ML estimates for materials that may not exist (not calculations)

a-Ta0.46Sb0.3As0.24; ML-r²SCAN with HSE06's shift (remark: a learned potential made the glass; this method failed a lab check); predicted E_g (Tauc) 1.90 eV
Fe0.74Ta0.15B0.11 metallic glass; ML-r²SCAN (remark: a learned potential made the glass; the modulus is about 15% above a fully relaxed glass's); Young modulus 157 GPa
amorphous silicon aluminum oxynitride (Si0.53Al0.47O0.901N0.576); ML-r²SCAN (remark: a learned potential made the glass); predicted bandgap with tail states 3.45 eV
Ca2Sn2As3N in C2; ML-r²SCAN+rVV10; directionally averaged lattice thermal conductivity κ_l at 300 K for a monoisotopic composition (Peierls–Boltzmann equation, r2SCAN) 1.60 W/m·K
amorphous silicon boron oxynitride (Si0.82B0.18O1.296N0.409); ML-r²SCAN (remark: a learned potential made the glass); zero-frequency dielectric constant 4.53
amorphous SiO2/HfO2 with an oxide layer of 75% Li and 25% P; ML-r²SCAN (remark: a learned potential made the glass; this method failed a lab check; the HfO2 is largely crystalline); threshold voltage shift -0.783 V
La3SbS6 in R3; ML-r²SCAN and r²SCAN+rVV10; static dielectric constant 22.6
Y2BeSe4 in Cc; ML-r²SCAN+rVV10 (remark: without LO-TO splitting); highest phonon wavenumber at q = 0 (without LO–TO splitting) 493 cm-1
Ba3SiO in Pnma; ML-r²SCAN+rVV10; directionally averaged lattice thermal conductivity κ_l at 300 K for a monoisotopic composition (Peierls–Boltzmann equation, r2SCAN) 1.46 W/m·K
In0.5Al0.5As0.5625Sb0.4375/AlAs0.5Sb0.5 heterostructure, pseudomorphic on GaAs(001); ML-HSE06 + SOC (remark: this method failed a lab check); conduction band offset E_c(second layer) − E_c(first layer) -0.02 eV
a-Se0.73Ge0.23Si0.04; ML-r²SCAN+D3 (remark: a learned potential made the glass); per-atom formation energy -0.16 eV per atom
ClI(131) surface in C2/m; ML-r²SCAN+rVV10; IP 6.47 eV
amorphous Co71Hf15Mo9B5; ML-r²SCAN (remark: a learned potential made the glass); energy of formation ΔE_f 0.03 eV per atom
β-Al1.5Ga0.5O3/β-AlGaO3 heterostructure, pseudomorphic on β-Al1.25Ga0.75O3(001); an ML model of a dielectric-dependent hybrid + SOC (remark: this method failed a lab check); valence band offset E_v(first layer) − E_v(second layer) -0.17 eV
amorphous magnesium silicon scandium oxynitride (Mg0.52Si0.42Sc0.06O1.109N0.227); ML-r²SCAN (remark: a learned potential made the glass); per-atom formation energy -2.63 eV per atom
a-Al0.72B0.14Zn0.09Ba0.05O1.43; ML-r²SCAN+rVV10 (remark: a learned potential made the glass); energy of formation ΔE_f -3.01 eV per atom
C17H18O4 in Cc; ML-r²SCAN+rVV10; rigidity modulus 5.1 GPa
AlRbP in C2/m, S-for-P substitution (S_P); ML-HSE (remark: further charges may be stable); donor level (+/0) above E_v 1.19 eV
amorphous silicon calcium oxynitride (Si0.9Ca0.1O1.655N0.164); ML-r²SCAN with HSE06's shift (remark: a learned potential made the glass; this method failed a lab check); predicted E_g (Tauc) 6.36 eV
LuI3O9 in P2_1/c; ML-r²SCAN; CBM effective mass 2.29 m_0
Zn3Li2Ba5I2O16 in P-1; ML-r²SCAN, with HSE06's ε∞; static dielectric constant 16.8
Ta(100)/PdSe2 monolayer contact; ML-r²SCAN+rVV10 with HSE06 band edges (remark: this method failed a lab check); n-type barrier height 1.30 eV
AuY/HfO2, with 4.5 interfacial O atoms per nm²; ML-r²SCAN (remark: a learned potential made the glass; this method failed a lab check); Φ_m,eff 3.62 eV
LaOCl(001)–Ta(110) interface; ML-r²SCAN+rVV10 with HSE06 band edges; n-type barrier height 1.40 eV